According to ML-r²SCAN, cadmium metavanadate (C2/c) has a longitudinal sound speed of 4.57 km/s.